Estimated by a model fitted to DFT

crystal	space group	system	theory	remark	transition level above valence band (+2/+1) [eV]
4H-SiC	P6_3mc	B–F complex (B_C–F_i)	ML-predicted HSE06	shallow levels aren't counted	0.33